Machine-learning estimates, not calculations

At the ML-r2SCAN+rVV10 level, the cubic BaSnO3 (100)/tetragonal ZnGeAs2 (100) interface shows a work of separation of 1.2 J/m².